# Machine-learning estimates (not calculations)

With ML-RPBE, we obtain for the (010) face of ZnRu₆Ti₅ [Immm, no. 71] a DFT (RPBE) adsorption energy for H* of -0.84 eV.
With ML-r²SCAN with HSE06 band edges, we obtain for Sb on Sn's site in Ca2SnO4 [Pbam] (remark: further charges may be stable) a (+1/0) defect level above the top of the valence band of 3.86 eV.
Calculations on amorphous Co59Cu13Fe16Ti12 with ML-DFT (r2SCAN) (remark: a learned potential made the glass) yield a density ρ of 8.11 g/cc.
With ML-r²SCAN with hybrid band edges, we obtain for the a-MgO/InGaP₂ insulator-semiconductor interface (remark: a learned potential made the glass; this method failed a lab check) a conduction band offset (CBO, MgO minus InGaP₂) of 1.43 eV.